These calculated values have been blurred a little, so none is exact

[approximate HSE06] monoclinic HfO2 (P21/c), S on O's site next to interstitial Cu (remark: a level of S_O–Cu_i may be missing): ε(+/−) − E_v = 4.14 eV
[approximate HSE06] wurtzite gallium nitride (P6_3mc, #186), complex of F at the N position and Sc at the Ga position (FN–ScGa): complex binding energy (positive if bound) for (F_N-Sc_Ga)^{••} formed from F_N^{••} + Sc_Ga^{×} = 0.55 eV
[approximate HSE06] α-aluminum oxide, complex of La at the Al position and Ti at the Al position (LaAl–TiAl): ε(3+/2+) − E_v = 0.38 eV
[approximate HSE06] ordered Hf0.5Zr0.5O2 (Pc, #7), complex of a vacancy on the Zr sublattice and H in an interstitial position (V_Zr–H_i), alloy in an ordered configuration (remark: v_Zr can rearrange into a lower defect): complex binding energy (positive if bound) for (V_Zr-H_i)′′′ formed from V_Zr′′′′ + H_i^{•} = 2.14 eV
[approximate HSE06] α-quartz SiO2 (P3221), Al on Si's site next to Ge on Si's site: complex binding energy (positive if bound) for E_F at the VBM = 0.22 eV
[approximate HSE06] wurtzite ZnO (P63mc), Cl on O's site next to a vacancy of O: complex binding energy (positive if bound) for E_F at midgap = -0.12 eV
[approximate r2SCAN] bixbyite indium(III) oxide, Si hopping between interstitial positions, q = +4: migration barrier for 3D diffusion = 2.01 eV
[approximate HSE06] c-silicon, complex of a substitutional Sn dopant and Ni in an interstitial position (Sn_Si–Ni_i) (remark: Sn_Si–Ni_i(0) is lower with its parts further apart): complex binding energy (positive if bound) for (Sn_Si-Ni_i)^{×} formed from Sn_Si^{×} + Ni_i^{×} = 0.03 eV
[approximate HSE06] diamond (carbon), complex of a substitutional Ge dopant and a lattice vacancy (GeC–VC): complex binding energy (positive if bound) for (Ge_C-V_C)′′ formed from Ge_C^{×} + V_C′′ = 8.68 eV
[approximate HSE06] wurtzite AlN (P63mc), Hf on Al's site next to interstitial N: complex binding energy (positive if bound) for neutral pair from neutral constituents = 3.92 eV
[approximate HSE06] ZrO2 (P21/c), Li migration by the interstitial mechanism, monoclinic, charge +1: barrier to migration along the (1 0 0) plane = 1.05 eV
[approximate HSE06] 4H-silicon carbide, complex of H in an interstitial position and N in an interstitial position (H_i–N_i) (remark: N_i can rearrange into a lower defect): complex binding energy (positive if bound) for E_F at midgap = 3.22 eV
[approximate HSE06] zinc-blende cadmium telluride (F-43m, #216), complex of In at the Cd position and Na at the Cd position (InCd–NaCd): complex binding energy (positive if bound) for (In_Cd-Na_Cd)^{×} formed from In_Cd^{•} + Na_Cd′ = 0.01 eV